Estimated by a model fitted to DFT

P-6m2 NbN(10-12) on Fm-3m VN(100)
functional: ML-r2SCAN+rVV10
work of separation: 3.48 J/m²

MgCl$_{2}$(0001) covered by AlTi$_{4}$N$_{3}$(0001)
functional: ML-r2SCAN+rVV10
remark: this method failed a lab check: work of separation
work of separation: 0.19 J/m²

BiGaO$_{3}$(001) covered by PdSi(011)
functional: ML-r2SCAN+rVV10
remark: this method failed a lab check: work of separation
work of separation: 1.49 J/m²

hexagonal MoTe$_{2}$(0001) covered by Ti$_{2}$AlC(0001)
functional: ML-r2SCAN+rVV10
remark: this method failed a lab check: work of separation
work of separation: 2.13 J/m²

fluorite-type NiSi$_{2}$(111) covered by Al(001)
functional: ML-r2SCAN+rVV10
remark: this method has passed no lab check, and failed one on pairs that react
work of separation: 1.95 J/m²

I4/mcm CuAl2(110) on P63/mmc Zr2N2S(0001)
functional: ML-r2SCAN+rVV10
remark: this method failed a lab check: work of separation
work of separation: 1.41 J/m²

Pm-3n Mo3Si(111) on P-3m1 Sb2Te(0001)
functional: ML-r2SCAN+rVV10
work of separation: 2.66 J/m²

GaAs(111)B covered by AgScSe$_{2}$(0001)
functional: ML-r2SCAN+rVV10
work of separation: 1.29 J/m²

SrSe(100) covered by RbCaF$_{3}$(100)
functional: ML-r2SCAN+rVV10
work of separation: 0.79 J/m²

Y$_{4}$C$_{5}$(010) covered by Zr(10$\bar{1}$1)
functional: ML-r2SCAN+rVV10
work of separation: 3.55 J/m²

monoclinic tungsten trioxide-type WO$_{3}$(001) covered by Cu(001)
functional: ML-r2SCAN+rVV10
remark: this method failed a lab check: a work of adhesion's change between two substrates
work of separation: 0.88 J/m²

Cu$_{2}$SnTe$_{3}$(010) covered by Pd$_{16}$S$_{7}$(110)
functional: ML-r2SCAN+rVV10
work of separation: 1.62 J/m²

B(01$\bar{1}$2) covered by SiO$_{2}$(001) (P4$_{1}$2$_{1}$2)
functional: ML-r2SCAN+rVV10
work of separation: 3.56 J/m²

MgF$_{2}$(110) covered by NdTe(100)
functional: ML-r2SCAN+rVV10
remark: this method failed a lab check: work of separation
work of separation: 0.69 J/m²

Sr$_{3}$V$_{2}$O$_{8}$(01$\bar{1}$2) covered by FePt(001)
functional: ML-r2SCAN+rVV10
remark: this method failed a lab check: work of separation
work of separation: 1.02 J/m²

V$_{2}$GaC(10$\bar{1}$0) covered by NiGe(101)
functional: ML-r2SCAN+rVV10
work of separation: 2.16 J/m²

YCuS$_{2}$(100) covered by TaNi$_{3}$(001)
functional: ML-r2SCAN+rVV10
remark: this method failed a lab check: work of separation
work of separation: 1.75 J/m²

I4/mmm La2BiO2(101) on P-62m Pt2Ge(10-10)
functional: ML-r2SCAN+rVV10
work of separation: 1.85 J/m²

Li$_{2}$AgSb(110) covered by cubic CsPbBr$_{3}$(110)
functional: ML-r2SCAN+rVV10
work of separation: 0.7 J/m²

P63/m Nb3S4(10-10) on Pm-3m TmIn3(100)
functional: ML-r2SCAN+rVV10
work of separation: 1.73 J/m²

KCl(100) covered by HgCdTe$_{2}$(001) [zincblende (100)]
functional: ML-r2SCAN+rVV10
work of separation: 0.27 J/m²

P213 PdGa(111) on R-3m Pt3Te4(0001)
functional: ML-r2SCAN+rVV10
work of separation: 1.65 J/m²

Na(100) covered by Rh$_{2}$P(100)
functional: ML-r2SCAN+rVV10
work of separation: 1.79 J/m²

P4/nmm AcOCl(001) on P4/nmm BaHCl(101)
functional: ML-r2SCAN+rVV10
work of separation: 0.64 J/m²